ML-HSE06 hybrid DFT gives Ba2SrS3 (P-3m1) a clamped-ion polarisability of 23.3 Å³ per formula unit.

ML-r2SCAN + spin-orbit coupling gives Cs$_{2}$KHgH$_{5}$ (I4/mcm) a linear spin-splitting coefficient for holes of 0.0000 eV Å.

ML-HSE06 hybrid DFT gives CsKGeSe$_{2}$S (C2/m) a predicted smallest direct band-gap energy E$_{g}$,dir of 2.94 eV.

ML-r2SCAN meta-GGA gives C32H32Ta2O4Mg (C2) a r²SCAN bandgap excluding SOC of 3.17 eV.

ML-HSE06 hybrid DFT predicts that MgTcO$_{4}$F (C2/c) has a predicted smallest direct band-gap energy E$_{g}$,dir of 4.65 eV.

ML-r2SCAN meta-GGA predicts that BaPdZn$_{6}$ (P4/mmm) has a solar absorptivity of the opaque material of 25.5 %.

ML-HSE06 hybrid DFT predicts that TlErCr$_{2}$O$_{8}$ (Pnma) (remark: 4f levels left out) has a predicted electronic band gap E$_{g}$ with SOC included of 3.49 eV.

ML-r2SCAN meta-GGA predicts that CaLa$_{2}$ThBPd$_{7}$ (P2/m) has an unscreened Drude plasma frequency ħω_p of 2.92 eV.

ML-r2SCAN meta-GGA gives MnAlGaH8 (P-4n2) a mean-field critical temperature of 251 K.

ML-r2SCAN meta-GGA gives ZnOBr$_{2}$ (Pbam) an effective mass of holes in the c direction of 4.2 m_0.

ML-r2SCAN meta-GGA gives Ba4AgGa3 (Pmm2) an imaginary dielectric function ε$_{2}$ (interband only) at 2 eV of 12.5.

ML-r2SCAN meta-GGA gives Y$_{3}$Ga$_{6}$Ni$_{3}$SnPd$_{2}$ (F$\bar{4}$3m) a density of states at the Fermi level of 0.473 per eV per atom.

ML-r2SCAN + spin-orbit coupling gives NbAsO4 (Pna21) a spin-splitting energy ΔE (VB) of 1.22 meV.

ML-r2SCAN meta-GGA gives Ni$_{3}$Cu$_{2}$Al$_{2}$ (R$\bar{3}$m) a R(650 nm) of 65.5 %.

ML-r2SCAN+rVV10 with HSE06 band edges predicts that a $\mathrm{As_{In}}$ center in indium orthoarsenate (InAsO$_{4}$) (I$\bar{4}$) (in the growth that favours it most) (remark: further charges may be stable) has a ΔE$_{f}$(q = 0) with the Fermi energy at the VBM of 0.67 eV.

ML-r2SCAN + spin-orbit coupling predicts that C$_{12}$H$_{14}$Cl$_{2}$S$_{4}$Rh$_{2}$Pb (P2$_{1}$/c) has a r2SCAN E$_{g}$ w/ SOC of 1.55 eV.

ML-r2SCAN meta-GGA gives Ga$_{2}$Ge$_{3}$Ru$_{3}$O$_{15}$ (Ibam) (at 300 K) a thermal-conductivity-weighted median phonon lifetime of 18.6 ps.

ML-r2SCAN with HSE06 band edges predicts that Cl on O's site in Lu2SiO5 (C2/c) (in the growth that favours it most) (remark: further charges may be stable) has a ΔE$_{f}$(q = -1) with the Fermi energy at the VBM of 8.43 eV.

ML-r2SCAN meta-GGA gives Ta$_{2}$VC$_{9}$ (P4/mmm) an imaginary dielectric function ε$_{2}$ (interband only) at 2 eV of 13.6.

ML-r2SCAN+rVV10 gives Na$_{4}$Sr$_{3}$Sb$_{4}$ (Immm) a cohesive energy per atom with spin-orbit coupling (SOC) of 2.87 eV atom⁻¹.

ML-r2SCAN meta-GGA gives Ti$_{2}$VB$_{2}$ (P4/mbm) an E-modulus of 380 GPa.

ML-HSE06 hybrid DFT predicts that SrMg$_{23}$O$_{24}$ (Cmmm) has a total magnetic moment per atom of 0.000 μB per atom.

ML-r2SCAN meta-GGA predicts that AgSPO$_{4}$ (I$\bar{4}$) has a density-of-states mass m$_{d}$* for holes of 9.5 m_0.

ML-HSE06 hybrid DFT gives Ga$_{2}$SnO$_{4}$ (Cccm) a predicted electronic band gap E$_{g}$ with SOC included of 3.51 eV.

ML-r2SCAN meta-GGA gives YMgSn (P4/nmm) an imaginary dielectric function ε$_{2}$ (interband only) at 1.5 eV of 16.1.

ML-r2SCAN meta-GGA gives NbPd$_{5}$Cu$_{4}$ (P4/mmm) a hyperbolic bandwidth of 0.000 eV.

ML-r2SCAN+U predicts that CaCdVO(PO4)2 (P21/m) has a C11 of 159 GPa.

ML-r2SCAN meta-GGA predicts that TaNi$_{4}$Zn (F$\bar{4}$3m) has an imaginary dielectric function ε$_{2}$ (interband only) at 5 eV of 9.0.

ML-r2SCAN shifted to the HSE06 gap + spin-orbit coupling gives Cd$_{2}$AsCl$_{2}$ (P2$_{1}$/c) a direct-transition absorption onset at α = 10 × 10⁴ cm⁻¹ of 3.01 eV.

ML-r2SCAN+rVV10 gives Th3BiSb3 (R3c) a mass-specific isochoric heat capacity at 298 K of 0.138 kJ/(kg K).

ML-HSE06 hybrid DFT gives the (010) face of C$_{10}$H$_{12}$RbN$_{4}$O$_{4}$ (P2$_{1}$/c) (from the bulk band edges) an EA of 1.78 eV.

ML-r2SCAN meta-GGA predicts that Zr$_{5}$SiSnTe$_{2}$ (P$\bar{6}$m2) has an imaginary dielectric function ε$_{2}$ (interband only) at 0.75 eV of 44.1.